Fm-3m CaF2(111) on Fm-3m Cs2SnCl6(111) by ML-r²SCAN+rVV10 with HSE06 band edges → conduction offset (film less substrate) 4.06 eV
Pmc21 AlGaN2(110) [wurtzite (10-10)] on I4/m Ga2Te5(100) by ML-r²SCAN+rVV10 with HSE06 band edges → conduction offset (film less substrate) 1.69 eV
Ba₂ZrO₄(001)/Mg₂SiO₄(100) by ML-r²SCAN+rVV10 with HSE06 band edges → conduction offset (film less substrate) -1.10 eV
Pnma SnSe(100) on R3m MoS2(0001) by ML-r²SCAN+rVV10 with HSE06 band edges → conduction offset (film less substrate) 0.38 eV
ZnTe(111)A/MoSe₂(0001) by ML-r²SCAN+rVV10 with HSE06 band edges → conduction offset (film less substrate) 1.32 eV
Fm-3m Xe(100) on Pm-3m BaSnO3(100), fit 3 by ML-r²SCAN+rVV10 with HSE06 band edges → conduction offset (film less substrate) 3.08 eV
Ta₂O₅(100)/MgBe₂N₂(10-11) by ML-r²SCAN+rVV10 with HSE06 band edges → conduction offset (film less substrate) -3.38 eV
CuInSe₂(101)/InGa₃N₄(010) [wurtzite (11-20)] by ML-r²SCAN+rVV10 with HSE06 band edges → conduction offset (film less substrate) -0.58 eV
NaBr(110)/BaO₂(001), lattice match 2 by ML-r²SCAN+rVV10 with HSE06 band edges → conduction offset (film less substrate) 0.60 eV
CaMoO₄(112)/MgAl₂Se₄(0001) by ML-r²SCAN+rVV10 with HSE06 band edges → conduction offset (film less substrate) -0.21 eV
Ca₃SnO(100)/SrTiO₃(100) by ML-r²SCAN+rVV10 with HSE06 band edges → conduction offset (film less substrate) 0.83 eV
R3m CsGeI3(11-20) on Fd-3m Ge(100), fit 2 by ML-r²SCAN+rVV10 with HSE06 band edges → conduction offset (film less substrate) -0.23 eV
Sm₂O₂Se(01-11)/SnO₂(100), lattice match 3 by ML-r²SCAN+rVV10 with HSE06 band edges (remark: 4f levels left out) → conduction offset (film less substrate) 2.87 eV
Al₄C₃(0001)/RbDyO₂(0001) by ML-r²SCAN+rVV10 with HSE06 band edges (remark: 4f levels left out) → conduction offset (film less substrate) -4.35 eV
rhombohedral Al₂O₃(01-12)/perovskite CaSnO₃(010) by ML-r²SCAN+rVV10 with HSE06 band edges → conduction offset (film less substrate) 3.89 eV
ZrCl₂(0001)/Ge(100) by ML-r²SCAN+rVV10 with HSE06 band edges → conduction offset (film less substrate) 0.34 eV
Fm-3m CaSe(100) on Fd-3m B(100) by ML-r²SCAN+rVV10 with HSE06 band edges → conduction offset (film less substrate) -0.98 eV
BaSnO₃(110)/AgGaSe₂(103) by ML-r²SCAN+rVV10 with HSE06 band edges → conduction offset (film less substrate) -1.17 eV
F-43m CdTe(110) on I4/mcm TlInSe2(100) by ML-r²SCAN+rVV10 with HSE06 band edges → conduction offset (film less substrate) 0.47 eV
AlSb(110)/PbSe(100) by ML-r²SCAN+rVV10 with HSE06 band edges → conduction offset (film less substrate) 1.45 eV
Te₂SO₇(010)/Bi₂SiO₅(100) by ML-r²SCAN+rVV10 with HSE06 band edges → conduction offset (film less substrate) -0.71 eV
MgF₂(110)/BiInO₃(010) by ML-r²SCAN+rVV10 with HSE06 band edges → conduction offset (film less substrate) 2.27 eV
Na₂Se(111)/SnO₂(100) by ML-r²SCAN+rVV10 with HSE06 band edges → conduction offset (film less substrate) 2.87 eV
F-43m BAs(100) on Fm-3m CaO(100) by ML-r²SCAN+rVV10 with HSE06 band edges → conduction offset (film less substrate) 0.13 eV